The following values are all machine-learning estimates of the named functional's results, rather than calculations or measurements. Some random noise has been added.

With estimated r2SCAN, the minimum segregation energy (interface minus semiconductor interior, at the most favourable site) for aluminum occupying one Ge site in the interfacial region of Ag (fcc)/Ge(110) (remark: an idealized interface) is about -0.11 eV.
When amorphous Y0.6B0.4O1.5 on Si(100) with a single palladium interstitial at the interface (remark: an idealized interface; a learned potential made the glass) is treated with estimated r2SCAN, the dopant segregation energy (best interface site relative to the semiconductor interior, negative if the interface is preferred) is about -0.3 eV.
Estimated complex binding energy (neutral defects, positive if bound) for a fluorine–magnesium defect pair ($\mathrm{F_{i}}$–$\mathrm{Mg_{Si}}$) in diamond cubic elemental silicon (Fd$\bar{3}$m) (estimated HSE06): about 1.97 eV.
The estimated r²SCAN+rVV10 functional places the relaxed work of separation (impurity left on the energetically preferred surface) for an overlayer of Ru(0001) on V-terminated VB2(0001) with an amount of titanium equivalent to 1/4 ML at the buried interface (remark: this method has passed no lab check, and failed one on pairs that react) at about 4.8 J/m².
The table lists the estimated HSE06 association energy for neutral pair from neutral constituents (positive means attraction) for a substitutional cobalt atom next to silver at an interstitial site in diamond-cubic germanium as 1.42 eV.
For reference, the estimated r2SCAN interfacial work of separation (both surfaces relaxed, impurity retained by the one that binds it more strongly) for CuPd(110) on tetragonal zirconia-type HfO2(101) with carbon impurities at 3.3e14 cm⁻² trapped beneath the film (remark: not checked against measurements) is 0.5 J/m².
Note on the NbIr (relaxed from COD 2310164)/SiGe(100) heterointerface hosting indium at a site normally held by Si (remark: an idealized interface): interfacial segregation energy with estimated r2SCAN is -0.6 eV.
The estimated r2SCAN relaxed work of separation (impurity left on the energetically preferred surface) for Ni(001)/tetragonal zirconia-type ZrO2(101) with carbon at an areal density of 12.1 nm^-2 between film and substrate (remark: not checked against measurements) is 0.2 J/m².
With estimated r2SCAN, the relaxed work of separation (cost per unit area of detaching the film, with the impurity on the more favourable face) for the Sc(0001)/B-terminated ZrB2(0001) junction incorporating a sheet density of 1.2e15 chlorine atoms per cm² (remark: not checked against measurements) is 0.1 J/m².
Here the interstitial trapping energy for the defect in diamond cubic Si made by adding a single molybdenum interstitial to a vacancy whose nearest neighbours include four Ga (remark: all defects neutral) is given by estimated HSE06 as about 2.0 eV.
The estimated r2SCAN prediction for the solute segregation energy (energy with the dopant at its preferred interface site less that with it in the semiconductor) of one nitrogen atom in an interstitial position at an interface site in the Pd2Ge/Si(111) stack (remark: an idealized interface) is -0.9 eV.
Density functional theory with estimated HSE06 puts the neutral-interstitial binding energy for vanadium at an interstitial site attached to a cluster of one Bi substituted next to a vacancy in Si-I at about 2.3 eV.
With the estimated HSE06 functional, the binding energy (positive if they attract) (between neutral defects) for H on N's site next to interstitial Sc in wurtzite AlN (P63mc) works out to 1.60 eV.
When Cr on Ge's site next to Cu on Ge's site in diamond-cubic Ge (Fd-3m) is treated with estimated HSE06, the Eb (neutral pair from neutral constituents, energy released on pairing) is -0.1 eV.
Estimated interfacial work of separation (both surfaces relaxed, impurity retained by the one that binds it more strongly) for V-terminated SrVO3(001) coated with Au(111), with 8.0e14 manganese atoms per square centimetre at the boundary (remark: this method has passed no lab check, and failed one on pairs that react) (estimated r²SCAN+rVV10): about 2.47 J/m².
Within the estimated r²SCAN+rVV10 approximation, the relaxed work of adhesion for In(101) on C-terminated W2C(110) with oxygen at 11.3 atoms per nm² where the two meet (remark: this method has passed no lab check, and failed one on pairs that react) takes the value 1.37 J/m².
For a substitutional tin atom at an interface site in the Sr/Si(111) stack (remark: an idealized interface), the estimated r2SCAN segregation energy is -1.13 eV.
Estimated r2SCAN predicts the work of separation after relaxation for Au(111) deposited over 9.5e14 atoms/cm² of sulfur on BaWO4(001) (remark: not checked against measurements) to be 0.1 J/m².
